Machine-learning estimates for real and hypothetical materials:

Ta and In on each other's sites in InRuS10Se2Ta6 (space group Imm2) (charge: 0) was studied in ML-r²SCAN, where its energy to exchange two nearby atoms equals 3.01 eV.
Within ML-r2SCAN+rVV10, the lead cadmium selenide Pb3CdSe4 (space group Cmmm) is found to have an estimated band gap of 0.23 eV.
a GaAsSb (Sb fraction 0.4375)/In0.3125Ga0.6875As0.3125P0.6875 heterostructure on a (110) Ge substrate was studied in ML-HSE06 with spin–orbit coupling (remark: this method failed a lab check), where its electron barrier from the first layer into the second equals 0.05 eV.
a Ba0.5Pb0.5ZrO3/KTaO3 heterostructure on a (001) Ba0.5Pb0.5TiO3 substrate was studied in an ML model of a dielectric-dependent hybrid with spin–orbit coupling (remark: this method failed a lab check), where its hole barrier from the first layer into the second equals 0.88 eV.
In0.3125Ga0.6875As0.1875Sb0.8125/In0.125Al0.4375Ga0.4375Sb on InP(001) was studied in ML-HSE06 with spin–orbit coupling (remark: this method failed a lab check), where its hole barrier from the first layer into the second equals 0.10 eV.
Sr and Zr on each other's sites in strontium zirconium oxide Sr2ZrO4 (space group I4/mmm) (charge: 0) was studied in ML-r²SCAN, where its energy to exchange two nearby atoms equals 3.53 eV.
Al0.8Ga0.2O1.5 on an InGaP2 substrate was studied in ML-r2SCAN with hybrid band edges (remark: a learned potential made the glass; this method failed a lab check), where its electron barrier equals 1.58 eV.
CaP2Si (space group Fdd2) (calculated at 300 K) was studied in ML-r²SCAN, where its isotopically pure lattice thermal conductivity equals 1.87 W/(m K).
amorphous Si73Al27 oxynitride with 47% N was studied in ML-r2SCAN+rVV10 (remark: a learned potential made the glass), where its Young's modulus equals 168 GPa.
the Au-Sc-Ga compound Au2ScGa (space group Fm-3m) was studied in ML-r²SCAN, where its estimated band gap equals 0.00 eV.
Within ML-r²SCAN, the (116) surface of Fe3Re2H3Pt5 (space group I-4m2) is found to have a work function of 4.98 eV.
Li4ZnP2 (space group C2/m) was studied in ML-HSE06+D3, where its estimated band gap equals 1.49 eV.
A selenium-on-arsenic substitution in hafnium rhodium iridium arsenide Hf2RhIrAs2 (space group Pm) was studied in ML-HSE06 (remark: further charges may be stable), where its transition level above valence band (+1/0) equals 0.52 eV.
The (001) face of Rb-Cd-Bi compound RbCd4Bi3 (space group P4/mmm) was studied in ML-r²SCAN, where its work function equals 2.16 eV.
The (0001) face of Mn-Ni-Rh compound Mn3Ni2Rh (space group P-3m1) was studied in ML-r²SCAN, where its work function equals 4.03 eV.
Within ML-r2SCAN+rVV10 with HSE06 band edges, a cubic ZrB12(110) contact on post-perovskite CaPtO3(010) (remark: this method failed a lab check) is found to have an electron barrier of 0.92 eV.